ML-r²SCAN+rVV10 with HSE06 band edges gives 1L-TiS3 in contact with TiS2 (remark: this method failed a lab check) a Schottky barrier to the conduction band of 0.88 eV.

ML-r²SCAN+rVV10 gives Ba4In2Se2S5 (P4/mbm) an estimated band gap E_g of 2.71 eV.

ML-HSE06 + SOC predicts that the Al0.125Ga0.875As0.875P0.125–AlSb heterointerface, strained to InP (001) (remark: this method failed a lab check) has a barrier height for electrons going from Al0.125Ga0.875As0.875P0.125 to AlSb of 0.50 eV.

ML-DFT-r2SCAN gives La4Ti3 (I4/mmm) an estimated band gap E_g of 0.00 eV.

ML-DFT-r2SCAN predicts that the (1 0 0) CaNbB4 surface (Pbam) has an E_surf of 2.27 J m-2.

ML-HSE06 + SOC predicts that the Al0.6875In0.3125As–In0.1875Al0.75Ga0.0625As0.875Sb0.125 heterointerface, strained to GaAs (001) (remark: this method failed a lab check) has a barrier height for holes going from In0.3125Al0.6875As to In0.1875Al0.75Ga0.0625As0.875Sb0.125 of -0.16 eV.

ML-r²SCAN with HSE06's shift gives a-Ta0.75Ga0.25O2.25 (remark: a learned potential made the glass; this method failed a lab check) an estimated Tauc gap of 4.77 eV.

ML-DFT-r2SCAN predicts that amorphous Ti50Hf32Si7B11 (remark: a learned potential made the glass) has a density of 8.18 g/cc.

ML-DFT-r2SCAN predicts that the a-SiO2/a-HfO2 interface with V–La oxide interlayer (cation ratio 75:25) (remark: a learned potential made the glass; this method failed a lab check; the HfO2 is largely crystalline) has a threshold voltage shift ΔV_th of -0.323 V.

ML-DFT-r2SCAN predicts that Ba8In2Si (C2/m) has an estimated band gap E_g of 0.00 eV.

ML-r²SCAN+rVV10 with HSE06 band edges gives Rh(001) on MgSiN2(010) (β-NaFeO2 structure) a Schottky barrier to the conduction band of 3.24 eV.

ML-r²SCAN+rVV10 with HSE06 band edges predicts that Al(001)/Si2N2O(010) (sinoite type) has a Schottky barrier to the conduction band of 3.77 eV.

ML-DFT-r2SCAN gives Fe5Ir2Pt4 (P3m1) an elastic shear modulus of 83 GPa.

ML-DFT-r2SCAN predicts that CaRhIr2B2 (Pmc21) has an elastic shear modulus of 99 GPa.

ML-r²SCAN+U predicts that K2Mn2VO4(AsO4) (R3) has an estimated band gap E_g of 2.57 eV.

ML-DFT-r2SCAN predicts that the a-SiO2/a-HfO2 interface with La–Pb oxide interlayer (cation ratio 75:25) (remark: a learned potential made the glass; this method failed a lab check; the HfO2 is largely crystalline) has a threshold voltage shift ΔV_th of -0.739 V.

ML-r²SCAN+U+rVV10 gives CsMnBr3 (P63/mmc) (remark: without LO-TO splitting) an ω_max(Γ) of 218 cm^-1.

ML-r²SCAN+rVV10 gives the (100) surface of RaSb2B2O7 (C2/m) an E_surf of 0.38 J m-2.

ML-DFT-r2SCAN predicts that a-Y0.54Si0.46O1.73 (remark: a learned potential made the glass) has a formation energy of -3.41 eV atom⁻¹.

ML-DFT-HSE06 predicts that CsKSiTeO2 (C2/m) has an estimated band gap E_g of 3.45 eV.

ML-r²SCAN+U gives a (-1 1 2)-oriented surface of LaAlO2(O2) (P-1) (from the bulk band edges) an ionization potential of 5.98 eV.

ML-r²SCAN+rVV10 with HSE06 band edges gives TiS3(101) (P21/m)/GaAs(110) (F-43m) a barrier height for holes going from TiS3 to GaAs of -0.31 eV.

ML-DFT-r2SCAN gives a dilute Pt dopant in Sn (I41/amd) a solution energy relative to the elemental solute of -0.53 eV.

ML-DFT-r2SCAN predicts that the (1 -1 0) CuSiO surface (P1) has a workfunction of 4.80 eV.